These calculated values have been blurred a little, so none is exact

approximate HSE06 run on monoclinic HfO2, Zr_Hf substitution beside In on the Hf site finished: binding energy (positive if they attract) (In_Hf(0) + Zr_Hf(0) → In_Hf–Zr_Hf(0)) = -0.1 eV